Estimated by a model fitted to DFT

formula & functional & remark & work of separation [J/m²] \\
\hline
orthorhombic BaZnOS(010) grown on rhombohedral RbLaS2(10-14) & ML-r2SCAN+rVV10 & - & 0.42 \\
Ibam V$_6$Si$_5$(010)/R$\bar{3}$m LiPb(10$\bar{1}$1) stack & ML-r2SCAN+rVV10 & - & 1.81 \\
Pm$\bar{3}$m potassium magnesium fluoride (100)/C2/m aluminum niobate (001) stack & ML-r2SCAN+rVV10 & - & 1.27 \\
P-3m1 Sc2C(0001) on P63/mmc MoTe2(0001) & ML-r2SCAN+rVV10 & this method failed a lab check: work of separation & 1.57 \\
Fm$\bar{3}$m niobium nitride (100)/Pm$\bar{3}$m ZrRh$_3$(100) stack & ML-r2SCAN+rVV10 & - & 3.45 \\
Im-3m Cs(111) on Cmce Ga(100) & ML-r2SCAN+rVV10 & - & 0.96 \\
I4/mmm Ba$_2$ZrO$_4$(001)/P6$_3$/mmc YCuO$_2$(11$\bar{2}$0) stack & ML-r2SCAN+rVV10 & - & 1.36 \\
P6$_3$/mmc chromium aluminum carbide (0001)/P6$_3$/mmc potassium phosphide (10$\bar{1}$0) stack & ML-r2SCAN+rVV10 & this method failed a lab check: work of separation & 0.79 \\
Imm2 SrSi$_6$N$_8$(010)/P2/c indium tantalate (010) stack & ML-r2SCAN+rVV10 & - & 1.58 \\
Pm-3m SmRh(110) on Pnma ScAlO3(110) & ML-r2SCAN+rVV10 & this method failed a lab check: work of separation & 1.99 \\
P6$_3$/mmc AuSn(0001)/I4/m Ti$_5$Te$_4$(100) stack & ML-r2SCAN+rVV10 & - & 1.18 \\
R$\bar{3}$m Pt$_2$Te$_3$(0001)/I$\bar{4}$2d copper indium diselenide (110) stack & ML-r2SCAN+rVV10 & this method failed a lab check: work of separation & 0.29 \\
Fm$\bar{3}$m sodium telluride (110)/R$\bar{3}$ manganese titanate (10$\bar{1}$4) stack & ML-r2SCAN+rVV10 & - & 0.93 \\
Pnma bismuth trifluoride (100)/Fm$\bar{3}$m strontium oxide (100) stack & ML-r2SCAN+rVV10 & - & 0.86 \\
Pm-3m YbHg(100) on Fm-3m BaF2(110) & ML-r2SCAN+rVV10 & this method failed a lab check: work of separation & 0.84 \\
CuAu(101)/zinc gallate (001) stack & ML-r2SCAN+rVV10 & this method failed a lab check: a work of adhesion's change between two substrates & 0.98 \\